Surrogate-model predictions

crystal & theory & remark & work of separation [J/m²] \\
\hline
Ti$_3$Se$_4$(10$\bar{1}$0) [P6$_3$/m] on HfS$_2$(0001) [P$\bar{3}$m1] & estimated r²SCAN+rVV10 & this method failed a lab check: work of separation & 1.04 \\